{"formula": "BaCu2SnSeS3", "sg": "No. 1", "xc": "ML-r2SCAN+rVV10", "conduction-band effective mass [m_0]": 0.35}
{"formula": "Na4Rh2O8·3H2O", "sg": "No. 43", "xc": "ML-r2SCAN meta-GGA", "conduction-band effective mass [m_0]": 12.9}
{"formula": "Ca3Sn2O7", "sg": "No. 65", "xc": "ML-r2SCAN+rVV10", "conduction-band effective mass [m_0]": 0.39}
{"formula": "K2CdZn2S4", "sg": "No. 12", "xc": "ML-r2SCAN meta-GGA", "conduction-band effective mass [m_0]": 0.30}
{"formula": "Rb2TlI3", "sg": "C2/m", "xc": "ML-r2SCAN+rVV10", "conduction-band effective mass [m_0]": 0.62}
{"formula": "C6H6BNO4", "sg": "No. 14", "xc": "ML-r2SCAN+rVV10", "conduction-band effective mass [m_0]": 5.4}
{"formula": "C32H26O2", "sg": "No. 2", "xc": "ML-r2SCAN+rVV10", "conduction-band effective mass [m_0]": 5.0}
{"formula": "LiZnInF6", "sg": "No. 102", "xc": "ML-r2SCAN meta-GGA", "conduction-band effective mass [m_0]": 0.56}
{"formula": "Ra2Ta2PPb6F23", "sg": "No. 160", "xc": "ML-r2SCAN+rVV10", "conduction-band effective mass [m_0]": 3.1}
{"formula": "C14H10Br2As4", "sg": "C2/c", "xc": "ML-r2SCAN+rVV10", "conduction-band effective mass [m_0]": 2.52}
{"formula": "Y5Al3Se12", "sg": "Ia-3d", "xc": "ML-r2SCAN+rVV10", "conduction-band effective mass [m_0]": 0.50}
{"formula": "Nd2OSF2", "sg": "P63/m", "xc": "ML-r2SCAN meta-GGA", "conduction-band effective mass [m_0]": 1.12}
{"formula": "ordered Mg0.5Zn0.5BeTe2", "sg": "No. 82", "xc": "ML-r2SCAN meta-GGA", "conduction-band effective mass [m_0]": 0.39}
{"formula": "ordered TlI0.5Cl0.5", "sg": "No. 166", "xc": "ML-r2SCAN+rVV10", "conduction-band effective mass [m_0]": 0.36}
{"formula": "InTi2SbO8", "sg": "No. 147", "xc": "ML-r2SCAN meta-GGA", "conduction-band effective mass [m_0]": 1.87}
{"formula": "CaFe8In4V2O24", "sg": "No. 5", "xc": "ML-r2SCAN+U", "conduction-band effective mass [m_0]": 7.8}
{"formula": "LiVO(PO4)", "sg": "Pnma", "xc": "ML-r2SCAN+U", "conduction-band effective mass [m_0]": 4.0}
{"formula": "Ba3LaP3", "sg": "No. 62", "xc": "ML-r2SCAN+rVV10", "conduction-band effective mass [m_0]": 0.62}
{"formula": "Ba4NiSb2Te10", "sg": "No. 36", "xc": "ML-r2SCAN meta-GGA", "conduction-band effective mass [m_0]": 0.79}
{"formula": "C8H12MgN2O8", "sg": "No. 14", "xc": "ML-r2SCAN+rVV10", "conduction-band effective mass [m_0]": 7.0}
{"formula": "AgCa3RhO6", "sg": "P1", "xc": "ML-r2SCAN meta-GGA", "conduction-band effective mass [m_0]": 6.4}
{"formula": "C12H24CaCl2N6O7", "sg": "C2", "xc": "ML-r2SCAN+rVV10", "conduction-band effective mass [m_0]": 5.9}
{"formula": "BaV4Zn5O14", "sg": "No. 146", "xc": "ML-r2SCAN+U", "conduction-band effective mass [m_0]": 8.4}
{"formula": "NaH2As3O9", "sg": "No. 14", "xc": "ML-r2SCAN meta-GGA", "conduction-band effective mass [m_0]": 0.54}